Estimates for ideal, clean interfaces

ML-predicted r2SCAN+rVV10 gives Fm-3m Co2MnGa(110) on I4/mmm La2BiO2(101) a work of separation (WoS) of 1.78 J m-2.